Surrogate-model predictions

Compound, Functional, Remark, Work of separation [J m-2]
CuAu(001) deposited on KTaO3(100), ML-r2SCAN+rVV10, this method failed a lab check: work of separation, 0.5